Properties predicted by machine learning for known or invented materials (not calculations)

[ML-r²SCAN+rVV10 with HSE06 band edges] Co(0001)/single-layer PtS2 contact (remark: this method failed a lab check): electron injection barrier = 1.18 eV
[ML-DFT (r2SCAN)] Sr3Ca3SiO8 (P-4m2): ΔHf = -3.08 eV atom⁻¹
[ML-DFT (r2SCAN)] yttrium nickel germanide (YNiGe3) (Cmmm), germanium–yttrium anti-site defect pair, charge: 0: formation energy of a pair of neighbouring anti-site defects = 3.65 eV
[an ML model of the study of adsorption in HSE06+D4 (starting from r²SCAN+rVV10's structures)] In2Se2S (Imm2), (110)-oriented surface: energy of adsorption of sulfur from D4-corrected HSE06 = 0.32 eV
[ML-PBE0] La3Y2Sb3O9 (P-62c): static εr = 18.3
[ML-r²SCAN with HSE06's shift] non-crystalline Ga–Te–Se (27 at.% Ga, 29 at.% Te and 44 at.% Se) (remark: a learned potential made the glass; this method failed a lab check): predicted optical band gap Eg from the Tauc plot = 0.94 eV
[ML-DFT (r2SCAN)] Sc-Au-Al compound Sc3Au2Al (P4/mmm): predicted band gap = 0.00 eV
[ML-DFT (r2SCAN)] amorphous SiO2/HfO2 stack with an oxide layer whose cations are 75% strontium and 25% cesium (remark: a learned potential made the glass; this method failed a lab check; the HfO2 is largely crystalline): shift in threshold voltage = -1.440 V
[ML-r²SCAN+rVV10] Lu(0001) covered by K2O(110) (remark: this method failed a lab check): interfacial work of separation = 1.80 J/m^2
[ML-hybrid DFT (HSE06)] non-crystalline TaSiScOx (Ta:Si:Sc = 45:42:13) (remark: a learned potential made the glass): predicted band gap including tail states = 5.02 eV
[ML-DFT (r2SCAN)] Rh (Fm-3m), dilute Zn solute: solution energy E_sol (elemental solute reference) = -0.59 eV
[ML-r²SCAN+rVV10] yttrium potassium telluride (YK5Te4) (Immm): ΔHf = -1.34 eV atom⁻¹
[ML-DFT (r2SCAN)] Sc7CoAgPdS (P-3m1): modulus of rigidity (G) = 32.1 GPa
[ML-DFT (r2SCAN)] zinc beryllium telluride (ZnBeTe2) (Pmc21): predicted band gap = 2.13 eV
[ML-DFT (r2SCAN)] Ga12O17F (Cm): ΔHf = -2.06 eV atom⁻¹
[ML-DFT (r2SCAN)] lithium sulfide (Li2S) (P-3): bulk modulus B0 = 40.7 GPa